# Output of a DFT surrogate for possibly hypothetical materials

At the ML-r²SCAN level, orthorhombic Ga6AuSn (Pmm2) shows an elastic shear modulus of 17 GPa.
According to ML-r²SCAN+rVV10, Ir(111) on top of orthorhombic perovskite-type YAlO3(100) (remark: this method failed a lab check) has a separation work of 1.5 J/m².
According to ML-r²SCAN, amorphous Al55As26La19 oxide (remark: a learned potential made the glass) has an estimated band gap including tail states of 3.9 eV.
According to ML-r²SCAN, orthorhombic Sr2CaPd4Ge3 (Pmm2) has an elastic shear modulus of 25 GPa.
According to ML-r²SCAN, the (0001) surface of FrK2Au3Bi2 (R-3m) has a surface energy γ of 0.2 J/m².
According to ML-r²SCAN, a (1 1 4) slab of tetragonal Ca2TiO4 (I4/mmm) (from the bulk band edges) has an ionization potential of 5.5 eV.
According to ML-r²SCAN with HSE06's shift, a-Sb–Se–S (40 at.% Sb, 31 at.% Se and 29 at.% S) (remark: a learned potential made the glass; this method failed a lab check) has an estimated Tauc gap of 1.6 eV.
According to ML-r²SCAN, orthorhombic Cu3IrPd18Au3 (Aea2) has an E_form of 0.0 eV per atom.